Machine-learning estimates, not calculations

crystal, functional, remark, result
orthorhombic SrGd2O4(001)/NaCl-type TbN(100) interface, estimated r2SCAN+rVV10, -, ideal work of separation (W_sep) 1 J/m2
W2C(101)–Rh(111) interface, estimated r2SCAN+rVV10, "this method has passed no lab check, and failed one on pairs that react", separation work 4.9 J/m2
tetragonal Nb5Si3(110)/cubic ScNiSb(110) interface, estimated r2SCAN+rVV10, this method failed a lab check: work of separation, ideal work of separation (W_sep) 2.8 J/m2
monoclinic Pt3Si(11-1)/orthorhombic Ca2SiO4(110) interface, estimated r2SCAN+rVV10, this method failed a lab check: work of separation, ideal work of separation (W_sep) 0.7 J/m2
hexagonal CdS(0001)A/rhombohedral RbLuS2(0001) interface, estimated r2SCAN+rVV10, -, ideal work of separation (W_sep) 0.2 J/m2
cubic InSb(100)/cubic YNiBi(100) interface, estimated r2SCAN+rVV10, -, ideal work of separation (W_sep) 1.8 J/m2
Fe(110) on TaN-ended TaN(11−21) (ε-TaN structure), estimated r2SCAN+rVV10, "this method has passed no lab check, and failed one on pairs that react", separation work 3.5 J/m2
Ti(0001) on Al2O3(11−20) (corundum structure), estimated r2SCAN+rVV10, this method failed a lab check: a work of adhesion's change between two substrates, separation work 2.7 J/m2